Surrogate-model predictions

We ran ML-r²SCAN+rVV10 on the tetragonal Ba2SnO4(001)/chalcopyrite CuAlTe2(001) interface and found that its work of separation is 0.46 J/m².
We ran ML-r²SCAN+rVV10 on the trigonal La2O2Se(01-11)/cubic AlAs(100) interface and found that its work of separation is 1.2 J/m².
When the zinc-blende BeTe(110)/half-Heusler VFeSb(110) interface is calculated with ML-r²SCAN+rVV10, the work of separation is 2.11 J/m².
When the TiSi2(111) [Fddd]/fcc Co(110) interface is calculated with ML-r²SCAN+rVV10, the work of separation is 3.93 J/m².
When the trigonal Ti2O(01-11)/L10 MnPt(001) interface is calculated with ML-r²SCAN+rVV10, the work of separation is 3.39 J/m².
We ran ML-r²SCAN+rVV10 on the B2 TiRe(110)/cubic CdSe(110) interface (remark: this method failed a lab check: work of separation) and found that its work of separation is 2.34 J/m².
When the bcc Na(100)/cubic SrTl(111) interface is calculated with ML-r²SCAN+rVV10, the work of separation is 0.84 J/m².
When the cubic NaCl(110)/tetragonal SrMoO4(001) interface is calculated with ML-r²SCAN+rVV10, the work of separation is 0.46 J/m².
We ran ML-r²SCAN+rVV10 on the NiAl(110)/PtCoO2(11−20) interface (remark: this method has passed no lab check, and failed one on pairs that react) and found that its work of separation is 2.85 J/m².
We ran ML-r²SCAN+rVV10 on the trigonal TiSe2(0001)/hexagonal WC(11-20) interface and found that its work of separation is 1.27 J/m².
When P63/mmc MnTe(10-10) on R-3m Sr2NBr(0001) is calculated with ML-r²SCAN+rVV10, the work of separation is 0.82 J/m².
We ran ML-r²SCAN+rVV10 on the SiC(100) [F-43m]/tetragonal CdZnTe2(100) [zincblende (110)] interface and found that its work of separation is 2.26 J/m².
We ran ML-r²SCAN+rVV10 on the hexagonal NbN(10-10)/fcc Au(111) interface and found that its work of separation is 1.42 J/m².
When the D022 NbGa3(001)/cubic LuMg(111) interface is calculated with ML-r²SCAN+rVV10, the work of separation is 2.51 J/m².
When the orthorhombic SrNbO3(010)/tetragonal SnF4(001) interface is calculated with ML-r²SCAN+rVV10 (remark: this method failed a lab check: work of separation), the work of separation is 3.18 J/m².
When the tetragonal Bi2O2Te(101)/cubic NaF(100) interface is calculated with ML-r²SCAN+rVV10, the work of separation is 0.31 J/m².